Learned estimates of DFT results.

Calculations on hexagonal La3LiGeS7 (P63) with ML-r2SCAN yield an electron effective mass of 1.1 m₀.
Calculations on rhombohedral Ag3GdSe3 (R-3) with ML-r2SCAN yield an electron effective mass of 0.19 m₀.
Calculations on monoclinic K2SrH9C11O8 (P21/m) with ML-r2SCAN+rVV10 yield an electron effective mass of 7 m₀.
Calculations on monoclinic WLaNaO5 (C2/c) with ML-r2SCAN yield an electron effective mass of 1.9 m₀.
Calculations on monoclinic ScLa2Tl3Se6 (C2/m) with ML-r2SCAN+rVV10 yield an electron effective mass of 1.3 m₀.
Calculations on AlSnO(BO3) (Pnma) with ML-HSE06 with spin-orbit coupling where it matters, over all directions yield an electron effective mass of 1.0 m₀.
Calculations on trigonal Ag2NaCs3H6 (P-3m1) with ML-r2SCAN yield an electron effective mass of 0.7 m₀.
Calculations on triclinic CoK4P2S8 (P-1) with ML-r2SCAN+rVV10 yield an electron effective mass of 14 m₀.
Calculations on trigonal VLa3Rb4F16 (P3m1) with ML-r2SCAN+U yield an electron effective mass of 38 m₀.
With ML-r2SCAN+U, we obtain for triclinic Re2Cu3O10 (P-1) an electron effective mass of 15 m₀.
Calculations on trigonal IrScFeCuO5 (P3m1) with ML-r2SCAN+rVV10 yield an electron effective mass of 7 m₀.
With ML-r2SCAN+rVV10, we obtain for monoclinic CeYK2Se4 (P2/m) an electron effective mass of 1.9 m₀.
Calculations on Cs2SrPuO4 (P2/m) with ML-r2SCAN yield an electron effective mass of 6 m₀.
With ML-r2SCAN, we obtain for monoclinic VAlBa4O8 (Pc) an electron effective mass of 13 m₀.
With ML-r2SCAN+rVV10, we obtain for triclinic O20H12Cd3Ir14Se6 (P-1) an electron effective mass of 1.4 m₀.
Calculations on orthorhombic MgLi2CsCl5 (Immm) with ML-r2SCAN+rVV10 yield an electron effective mass of 0.5 m₀.